Machine-learning estimates, not calculations

According to ML-predicted r2SCAN+rVV10, Cu$_3$Al(100)/Hf$_3$Al$_3$C$_5$(0001) has a work of separation (WoS) of 3.02 J/m².

According to ML-predicted r2SCAN+rVV10, Pm(0001)/Ti$_2$GaC(10$\bar{1}$0) has a work of separation (WoS) of 2.25 J/m².

At the ML-predicted r2SCAN+rVV10 level, YB$_2$(10$\bar{1}$0)/LiBr(110) (remark: this method failed a lab check: work of separation) shows a work of separation (WoS) of 0.71 J/m².

According to ML-predicted r2SCAN+rVV10, TaN(10$\bar{1}$0) (P$\bar{6}$m2)/Rb$_2$TeCl$_6$(110) (remark: this method failed a lab check: work of separation) has a work of separation (WoS) of 0.22 J/m².

At the ML-predicted r2SCAN+rVV10 level, V$_2$GaC(0001)/CuAlSe$_2$(103) (remark: this method failed a lab check: work of separation) shows a work of separation (WoS) of 2.91 J/m².

According to ML-predicted r2SCAN+rVV10, Pm-3m NdCd(100) on Pmc21 InGaN2(010) [wurtzite (10-10)] (remark: this method failed a lab check: work of separation) has a work of separation (WoS) of 3 J/m².

According to ML-predicted r2SCAN+rVV10, NdHg(111)/Ge(111) (remark: this method failed a lab check: work of separation) has a work of separation (WoS) of 2.13 J/m².

According to ML-predicted r2SCAN+rVV10, P4/mbm Ta3B2(110) on R-3m Y2C(0001) has a work of separation (WoS) of 3.25 J/m².